Surrogate-model predictions for real and hypothetical materials:

Calculations on ScY3Te4 [I4/mmm, No. 139] with ML-r²SCAN+rVV10 yield a predicted energy band gap of 0.00 eV. Calculations on Ca8Mg3Zn12In [C2221, No. 20] with ML-r2SCAN yield a ΔHf of -0.26 eV/atom. With ML-r2SCAN, we obtain for amorphous Si40H47N13 at 2.156 g/cm³ (remark: a learned potential made the glass) a static relative permittivity εr of 8.9. With ML-r²SCAN+rVV10 with HSE06 band edges, we obtain for Ag2BaSnSe4 (001) with a BiGaO3 (001) overlayer a valence-band offset (BiGaO3 minus Ag2BaSnSe4) of -2.37 eV.